BaRuBe12 (space group #226) was studied in ML-r²SCAN, where its real part of the dielectric constant at a wavelength of 633 nm equals 0.9.

BaLa2Ni9 (space group #166) was studied in ML-r²SCAN, where its ρ_calc equals 8.36 g/cm³.